Compound & Symmetry & Case & Method & Result \\
\hline
gadolinium protactinium tantalum oxide (Gd₃PaTa₂O₁₂) & C2/c, no. 15 & 300 K & ML-DFT (r2SCAN) & isotopically pure lattice thermal conductivity 3.7 W/(m·K) \\
O12 P3 Sb1 Ti1 & R3c, no. 161 & 300 K & ML-DFT (r2SCAN) & isotopically pure lattice thermal conductivity 1.80 W/(m·K) \\
Mg4Cd3Se2S5 & I-4m2 & temperature: 300 & ML-DFT (r2SCAN) & lattice contribution to the thermal conductivity at 300 K (directional average, single isotope per element, r2SCAN + BTE) 7.1 W/(m·K) \\
K2GeTe4 & P21/c & at 300 K & ML-DFT (r2SCAN) & isotopically pure lattice thermal conductivity 0.298 W/(m·K) \\
indium dysprosium selenide (InDy₂Se₄) & P2/m, no. 10 & - & ML-DFT (r2SCAN) & lattice contribution to the thermal conductivity at 300 K (directional average, single isotope per element, r2SCAN + BTE) 1.11 W/(m·K) \\
Hf3Sc8ZnS19 & P213 & at 300 K & ML-DFT (r2SCAN) & isotopically pure lattice thermal conductivity 2.13 W/(m·K) \\
C₁₄H₈N₆S₂ & P-1, no. 2 & - & ML-DFT (r2SCAN) & lattice contribution to the thermal conductivity at 300 K (directional average, single isotope per element, r2SCAN + BTE) 1.94 W/(m·K) \\
cesium cadmium phosphide (CsCdP) & P4/nmm, no. 129 & 300 K & ML-r2SCAN+rVV10 & isotopically pure lattice thermal conductivity 1.97 W/(m·K) \\
BaGdW2O8 & I-4 & at 300 K & ML-r2SCAN+U & isotopically pure lattice thermal conductivity 2.47 W/(m·K) \\
sodium chromium sulfide (NaCr₃S₅) & C2, no. 5 & - & ML-r2SCAN+rVV10 & lattice contribution to the thermal conductivity at 300 K (directional average, single isotope per element, r2SCAN + BTE) 5.3 W/(m·K) \\
strontium calcium fluoride (SrCa₂F₆) & P-31m, no. 162 & 300 K & ML-DFT (r2SCAN) & isotopically pure lattice thermal conductivity 4.0 W/(m·K) \\
Bi1 Sb1 Se1 & Pnma, no. 62 & 300 K & ML-r2SCAN+rVV10 & isotopically pure lattice thermal conductivity 1.56 W/(m·K) \\
cobalt aluminum titanium oxide (Co₃Al₂Ti₃O₁₂) & Ia-3d, no. 230 & 300 K & ML-r2SCAN+U & isotopically pure lattice thermal conductivity 1.79 W/(m·K) \\
Hg1 P1 S1 Se2 & P-1, no. 2 & 300 K & ML-r2SCAN+rVV10 & isotopically pure lattice thermal conductivity 0.61 W/(m·K) \\
barium copper silver selenide (Ba₂CuAg₉Se₈) & Cmc2₁, no. 36 & 300 K & ML-r2SCAN+rVV10 & isotopically pure lattice thermal conductivity 0.33 W/(m·K) \\
B2 Cr1 O6 Tm1 & P-1, no. 2 & 300 K & ML-r2SCAN+U & isotopically pure lattice thermal conductivity 11.6 W/(m·K) \\